Output of a DFT surrogate for known or invented materials

| Formula | Space group | Functional | Result |
|---|---|---|---|
| Nb12IrGe3 | P-1 | ML-r2SCAN meta-GGA | volume-normalised absorption cross-section of a small spherical particle in water over 400–700 nm 10.9 μm²/μm³ |
| tetragonal ReCrNi₂ | P4/mmm | ML-r2SCAN meta-GGA | E_coh with spin-orbit coupling 4.90 eV atom⁻¹ |
| TiTaCo2 | P4/mmm | ML-r2SCAN meta-GGA | lowest plasmon energy 17.9 eV |
| rhombohedral Ta₂Ru₃Ge₂ | R3m | ML-r²SCAN shifted to the HSE06 gap | birefringence at 589 nm 0.38 |
| Zr3In | Pmmn | ML-r2SCAN meta-GGA | resistivity–mean free path product along the best axis 17.0 ×10⁻¹⁶ Ω m² |
| monoclinic Ga₄SiSe₇ | Pc | ML-r2SCAN meta-GGA | estimated direct band gap deformation potential ∂E_g,dir/∂ln V -2.49 eV |
| tetragonal Zr₄MoF₃ | P4/mmm | ML-r2SCAN meta-GGA | imaginary dielectric function ε_2(633 nm) 19.6 |
| Ca3La3Cu3Ge2Se13 | P21/m | ML-r²SCAN + SOC | r2SCAN+SOC band gap 1.08 eV |